Machine-learning estimates, not calculations

Within estimated HSE06, beryllium at a silicon site next to an extra, interstitial nitrogen atom in 4H-SiC [P63mc] is found to have a complex binding energy, Be_Si(-1) + N_i(0) → Be_Si–N_i(-1) of 2.4 eV.
Within estimated HSE06, the Nb_Al-Cr_i complex in wurtzite AlN is found to have a binding energy (positive if they attract) (Nb_Al(+2) + Cr_i(+1) → Nb_Al–Cr_i(+3)) of -0.74 eV.
Interstitial Fe next to interstitial Na in silicon was studied in ML-predicted HSE06, where its binding energy (positive if they attract) (Fe_i(+1) + Na_i(+1) → Fe_i–Na_i(+2)) equals -0.25 eV.
Within estimated HSE06, the Y_Hf-O_i pair in polar orthorhombic HfO2 is found to have a binding energy of the complex formed via Y_Hf(-1) + O_i(+2) → Y_Hf–O_i(+1) of 0.73 eV.
Ga on O's site next to Zn on Al's site in alpha-Al2O3 [R-3c] was studied in ML-HSE06, where its neutral binding energy equals 3.6 eV.
The nearest-neighbour pair of substitutional Te on the N site and a vacancy left by a missing N atom in wurtzite GaN [P63mc] was studied in surrogate HSE06, where its charge-conserving binding energy for Te_N(+1) + v_N(+2) → Te_N–v_N(+3) equals -0.06 eV.
The Be_B-Li_B complex in cubic BN was studied in estimated HSE06, where its E_B (neutral) equals 1.27 eV.
A Cu atom at an interstitial site beside a C_i interstitial in C [Fd-3m] was studied in ML-estimated HSE06, where its fixed-charge binding energy (q = -1) equals 4.52 eV.